Surrogate-model predictions

MgCl2(0001) (P-3m1)/Hf2N2S(0001) (P-3m1) by surrogate r2SCAN+rVV10 => work of separation 0.33 J/m²
Ni3P(110) (I-4)/KSnAs(10-10) (P63mc) by surrogate r2SCAN+rVV10 (remark: this method failed a lab check: work of separation) => work of separation 1.29 J/m²
ZrGe(010) (Pnma)/YNi2(111) (Fd-3m) by surrogate r2SCAN+rVV10 => work of separation 2.73 J/m²
Mo2C(111) (Pbcn)/Au2O3(010) (Fdd2) by surrogate r2SCAN+rVV10 (remark: this method failed a lab check: work of separation) => work of separation 4.85 J/m²
Co(110) (Fm-3m)/CaH2(100) (Pnma) by surrogate r2SCAN+rVV10 (remark: this method failed a lab check: work of separation) => work of separation 2.29 J/m²
Ru5Si3(010) (Pbam)/ScSe(100) (Fm-3m) by surrogate r2SCAN+rVV10 => work of separation 2.68 J/m²
Na(110) on a PtCoO2(11−20) (delafossite structure) substrate by surrogate r2SCAN+rVV10 (remark: this method has passed no lab check, and failed one on pairs that react) => work of separation 1.6 J/m²
TiRe(110) (Pm-3m)/SrNb4O6(001) (P4/mmm) by surrogate r2SCAN+rVV10 => work of separation 1.95 J/m²
Be(0001) on Ca-ended CaSnO3(010) (orthorhombic perovskite structure) by surrogate r2SCAN+rVV10 (remark: this method failed a lab check: a work of adhesion's change between two substrates) => work of separation 1.48 J/m²
Mo3Te4(10-11) (R-3)/Sr3BiN(110) (Pm-3m) by surrogate r2SCAN+rVV10 (remark: this method failed a lab check: work of separation) => work of separation 0.9 J/m²
Pt3Si(10-1) (C2/m)/ScPt3(110) (Pm-3m) by surrogate r2SCAN+rVV10 => work of separation 3.74 J/m²
PtSb(10-10) (P63/mmc)/TiSb2(101) (I4/mcm) by surrogate r2SCAN+rVV10 => work of separation 1.24 J/m²
BaBr2(100) (Pnma)/Bi2Se3(0001) (R-3m) by surrogate r2SCAN+rVV10 => work of separation 0.2 J/m²
TiAl3(001) (I4/mmm)/NdCd(111) (Pm-3m) by surrogate r2SCAN+rVV10 => work of separation 2.4 J/m²
CoAl(110) on a Si-terminated Ti3SiC2(0001) (312 MAX structure) substrate by surrogate r2SCAN+rVV10 (remark: this method has passed no lab check, and failed one on pairs that react) => work of separation 3.77 J/m²
C2/m Hf2Te(100) on P41212 TeO2(100) by surrogate r2SCAN+rVV10 (remark: this method failed a lab check: work of separation) => work of separation 2.68 J/m²
Ca(111) (Fm-3m)/ZrTe(10-10) (P-6m2) by surrogate r2SCAN+rVV10 => work of separation 1.33 J/m²
NbN(10-12) (P-6m2)/Sn(100) (I41/amd) by surrogate r2SCAN+rVV10 => work of separation 2.86 J/m²
SrTl(110) (Pm-3m)/HfRu(100) (Pm-3m) by surrogate r2SCAN+rVV10 => work of separation 2.66 J/m²
P6/mmm LaCu2(0001) on P3121 GeO2(10-10) by surrogate r2SCAN+rVV10 (remark: this method failed a lab check: work of separation) => work of separation 3.77 J/m²
AgScSe2(0001) (P-3m1)/Ge(100) (Fd-3m) by surrogate r2SCAN+rVV10 => work of separation 1.32 J/m²
B(11-20) (R-3m)/P2O5(100) (Pnma) by surrogate r2SCAN+rVV10 => work of separation 1.25 J/m²
NbO(110) (Pm-3m)/SiO2(01-11) (P3221) by surrogate r2SCAN+rVV10 (remark: this method failed a lab check: work of separation) => work of separation 1.79 J/m²
NbAs(001) (I41md)/ZnS(110) (F-43m) by surrogate r2SCAN+rVV10 (remark: this method failed a lab check: work of separation) => work of separation 2.06 J/m²